Estimates, from a fitted model

For each compound: ML-estimated elastic constant C44 [gigapascals]; ML-estimated bulk modulus [gigapascals]; ML-estimated heat conductivity [W/m·K]; ML-estimated Debye temperature Θ_D [K]
Nd$_2$Ti$_2$S$_7$ 41, 80, 0.83, 327
Te$_{0.42}$Se$_{0.58}$ 26, 18, 1.39, 157
Cu$_5$Ru$_2$F$_{18}$ 30, 38, 1.94, 300
Ti$_{0.32}$Cu$_{0.7}$Cr$_{1.86}$Mo$_{0.12}$ 80, 170, 10.7, 451
Cu0.99Au0.01 76, 140, 370, 339
Ga0.93Ni0.07 34, 70, 40.5, 298
Mn$_3$Al$_2$(SnO$_4$)$_3$ 80, 170, 3.84, 515
Mn$_{2.925}$Ca$_{0.0786}$Ba$_{0.0024}$Mg$_{0.069}$Al$_{1.9}$Ge$_3$O$_{12}$ 90, 170, 3.60, 610
NiAg 71, 130, 85, 291
KGd3F10 35, 78, 2.29, 337
PdSiF$_6$ 40, 31, 4.04, 368
SbF$_5$ 10, 14, 2.57, 234
GdAl3 [Pm-3m] 61, 72, 31.2, 364
Al0.88Ni3.04Ta0.016V0.064 130, 180, 20.4, 470
Dy4Zr2Sn4Bi2O21 73, 160, 1.50, 429
Ce$_{0.14}$Gd$_{0.86}$ [R$\bar{3}$m, No. 166] 21, 35, 6.1, 165
Li4Be2SiO6 68, 100, 4.88, 812
RbCl0.92F0.08 5.3, 17, 1.64, 171
CaIF 13, 24, 2.33, 207
Mn$_{0.01}$Cu$_{0.99}$ [Fm$\bar{3}$m, No. 225] 78, 140, 272, 341
MnFe$_2$Co 150, 160, 48.2, 454
Sr(BrO$_3$)$_2$ 17, 32, 1.63, 257
Cs$_2$KNdCl$_6$ 6.4, 18, 0.71, 164
SrPd$_4$In 47, 110, 26.2, 245
Sn$_{0.97}$Al$_{0.03}$O$_2$ 100, 210, 62, 552
VGe$_2$ 100, 130, 10.2, 492
Sc$_{0.4}$Zr$_{0.6}$F$_{3.5}$ 31, 66, 3.98, 449
PbMg$_{0.07}$Nb$_{0.93}$O$_3$ 50, 100, 1.40, 317
MgFeI4 8.0, 18, 1.04, 144
P$_{0.96}$As$_{0.04}$ 6.1, 24, 11.6, 306
Hf$_{0.2}$Ti$_{0.8}$C$_{0.94}$ 170, 240, 33.7, 771
Ru$_3$In [Pm$\bar{3}$n, No. 223] 70, 220, 12.6, 278